| compound | symmetry | case | functional | remark | result |
|---|---|---|---|---|---|
| I4/mmm MoSi2(001) on P-62m Pd2Si(0001) | - | - | ML-r²SCAN+rVV10 | this method failed a lab check | work of separation (WoS) 3.24 J/m2 |
| Ta5Si3 on InGaP2(001) | - | - | ML-r2SCAN | - | specific interface energy γi 0.91 J/m2 |
| TiSb2(101) grown on Nb3Ge(100) | - | - | ML-r²SCAN+rVV10 | this method failed a lab check | work of separation (WoS) 2.83 J/m2 |
| (201) CsAcTa2O7 surface | P4/mmm | - | ML-r2SCAN | - | adsorption energy E_ads of H at the r2SCAN level 0.61 eV |
| amorphous SrO–Ga2O3–Al2O3 (85.1 mol% SrO, 9.8 mol% Ga2O3, 5.2 mol% Al2O3) | - | - | an ML model of a learned potential | - | density 4.25 g/cm^3 |
| Ag2HfSe3 | Imm2 | - | ML-HSE06 with spin–orbit coupling | - | CBM effective mass 0.64 m0 |
| HgFeCl14 | C2 | (001) surface | ML-r²SCAN+rVV10 | - | γ_surf 0.13 J/m2 |
| amorphous Si0.9Al0.1O1.04N0.61 | - | - | ML-r2SCAN | a learned potential made the glass | estimated band gap Eg including band-tail states 3.77 eV |